Rough figures, taken from calculations and perturbed at random

approximate HSE06 predicts that Cd on the Ga sublattice in the first coordination shell of Ca substituting for Ga in wurtzite GaN (P63mc) has a binding energy of the pair in charge state -1 of 0.5 eV.
approximate HSE06 gives a nearest-neighbor pair of a zirconium atom occupying a hafnium site and scandium substituting for hafnium in polar orthorhombic HfO2 a neutral binding energy of 0.06 eV.